Neural-network predictions

crystal & symmetry & method & volume [Å³ per atom] \\
\hline
rhombohedral Zr2TiUC4 & R3m & ML-r2SCAN & 13.0 \\